The numbers that follow are not calculations or measurements: all are machine-learned estimates of what the specified method would give. Some random noise has been added.

Method: ML-estimated r2SCAN meta-GGA; property: minimum segregation energy (interface minus semiconductor interior, at the most favourable site); structure: the N_i defect at the RhGe/Ge(100) interface (remark: an idealized interface); value: -2.1 eV.
In the case of Ag(111) on ReB2(11-20) with a sheet density of 4.7e14 S atoms per cm² between them (remark: not checked against measurements), the relaxed work of separation (cost per unit area of detaching the film, with the impurity on the more favourable face) from ML-estimated r2SCAN meta-GGA is 0.7 J m-2.
For an interstitial B atom paired with Ge-site B in zinc blende SiGe (an ordered alloy), the ML-estimated HSE06 hybrid DFT pairing energy (isolated defects minus complex) for neutral pair from neutral constituents is 2.3 eV.
For a S_i-Pd_Al pair in 2H-AlN, the binding energy (energy cost of separating the pair) for neutral defects at the ML-estimated HSE06 hybrid DFT level of theory is 3.91 eV.
For Sn(100) in contact with B-terminated ScB2(11-21) across an interface containing 1.2e15 atoms/cm² of Zr (remark: not checked against measurements), we find the ML-estimated r2SCAN meta-GGA work of adhesion (energy per area to part the interface into relaxed surfaces, leaving the impurity where the energy is lower) to be 2.7 J m-2.
For the Ta–Pt complex (Ta(Si)–Pt(i)) in zinc-blende SiGe (long-range-ordered alloy), we find the ML-estimated HSE06 hybrid DFT Eb for neutral defects (isolated defects minus complex) to be 1.07 eV.
Based on ML-estimated r2SCAN meta-GGA, the interfacial segregation energy (energy at the preferred interface site, taking the semiconductor interior as zero) for interstitial Fe sitting between the Y0.8Ta0.2O1.7 film and the SiGe3(001) surface (remark: an idealized interface; a learned potential made the glass) is estimated at -0.8 eV.
Turning to an extra Co atom between lattice sites where Fe3Si meets Si(111) (remark: an idealized interface), the ML-estimated r2SCAN meta-GGA segregation energy (final minus initial energy as the dopant leaves the semiconductor interior for the best interface site) amounts to -3.1 eV.
The predicted segregation energy (negative when the best interface site is more stable than a site inside the semiconductor) for Sc2O3 on Si3Ge(001) with Li at an interstitial site at the interface (remark: an idealized interface; a learned potential made the glass), using ML-estimated r2SCAN meta-GGA, is about -2.5 eV.
The short answer is that the ML-estimated r2SCAN meta-GGA dopant segregation energy (positive if the dopant prefers the semiconductor interior to every interface site) for substitutional B on the Si site at the interface between Ti2Cu3 and Si(100) (remark: an idealized interface) is -1.7 eV.
Density functional theory with ML-estimated HSE06 hybrid DFT puts the binding energy for one N atom in place of a host Se atom adjacent to the Cr adatom in monolayer MoSe2 (remark: all defects neutral) at 1.42 eV.
Density functional theory with ML-estimated r2SCAN meta-GGA puts the interface segregation energy (lowest-energy interface site minus semiconductor bulk site) for an interface between VGe2 (CrSi2 type) and Si(110) containing the Ga-on-Si substitution (remark: an idealized interface) at -0.9 eV.
When Y on Zn's site next to interstitial Zr in ZnTe (F-43m) is treated with ML-estimated HSE06 hybrid DFT, the binding energy of the complex (energy cost of separating the pair) for neutral pair from neutral constituents is 0.5 eV.
